{"compound": "cubic BaSnO3(110) covered by orthorhombic Ag2SeO4(011)", "method": "ML-r2SCAN+rVV10 with HSE06 band edges", "valence band offset of Ag2SeO4 with respect to BaSnO3 [eV]": 0.11}
{"compound": "trigonal CaMg2Bi2(0001) covered by trigonal GaPO4(0001)", "method": "ML-r2SCAN+rVV10 with HSE06 band edges", "valence band offset of GaPO4 with respect to CaMg2Bi2 [eV]": -5.23}
{"compound": "rhombohedral GeTe(11-20) covered by rhombohedral SrCN2(01-12)", "method": "ML-r2SCAN+rVV10 with HSE06 band edges", "valence band offset of SrCN2 with respect to GeTe [eV]": -1.99}
{"compound": "tetragonal Bi2O2S(112) covered by cubic C(100), coincidence cell 3", "method": "ML-r2SCAN+rVV10 with HSE06 band edges", "valence band offset of C with respect to Bi2O2S [eV]": 0.31}
{"compound": "R-3m CuAlO2(01-12) on P63/mmc MoTe2(0001)", "method": "ML-r2SCAN+rVV10 with HSE06 band edges", "valence band offset of CuAlO2 with respect to MoTe2 [eV]": -0.64}
{"compound": "cubic C(110) covered by tetragonal BaSe3(100), coincidence cell 2", "method": "ML-r2SCAN+rVV10 with HSE06 band edges", "valence band offset of BaSe3 with respect to C [eV]": 0.78}
{"compound": "monoclinic Cu2SiSe3(010) covered by orthorhombic Li2PdO2(001)", "method": "ML-r2SCAN+rVV10 with HSE06 band edges", "valence band offset of Li2PdO2 with respect to Cu2SiSe3 [eV]": -0.64}
{"compound": "hexagonal WSe2(0001) covered by cubic FeSi(100)", "method": "ML-r2SCAN+rVV10 with HSE06 band edges", "valence band offset of FeSi with respect to WSe2 [eV]": 0.11}
{"compound": "Fm-3m GeTe(110) on Imma Zn2SnO4(101) [spinel (111)]", "method": "ML-r2SCAN+rVV10 with HSE06 band edges", "valence band offset of GeTe with respect to Zn2SnO4 [eV]": 2.85}
{"compound": "P42/mnm MgF2(110) on P-3m1 MgO2H2(0001)", "method": "ML-r2SCAN+rVV10 with HSE06 band edges", "valence band offset of MgF2 with respect to MgO2H2 [eV]": -5.15}
{"compound": "P212121 KAs(010) on 4H SiC(0001)B, fit 2", "method": "ML-r2SCAN+rVV10 with HSE06 band edges", "valence band offset of KAs with respect to SiC [eV]": 0.66}
{"compound": "cubic PbSe(100) covered by hexagonal ZnO(11-20)", "method": "ML-r2SCAN+rVV10 with HSE06 band edges", "valence band offset of ZnO with respect to PbSe [eV]": -2.03}
{"compound": "rhombohedral Ba2BiSbO6(01-12) covered by trigonal BaMg2Sb2(0001)", "method": "ML-r2SCAN+rVV10 with HSE06 band edges", "valence band offset of BaMg2Sb2 with respect to Ba2BiSbO6 [eV]": 1.54}
{"compound": "R-3m KNdTe2(0001) on R-3 MnTiO3(0001)", "method": "ML-r2SCAN+rVV10 with HSE06 band edges", "remark": "4f levels left out", "valence band offset of KNdTe2 with respect to MnTiO3 [eV]": 1.50}
{"compound": "tetragonal SnO2(100) covered by orthorhombic Ag2GeO3(001)", "method": "ML-r2SCAN+rVV10 with HSE06 band edges", "valence band offset of Ag2GeO3 with respect to SnO2 [eV]": 1.66}
{"compound": "hexagonal perovskite Ba5Ta4O15(0001) covered by fluorite CaF2(110)", "method": "ML-r2SCAN+rVV10 with HSE06 band edges", "valence band offset of CaF2 with respect to Ba5Ta4O15 [eV]": -2.47}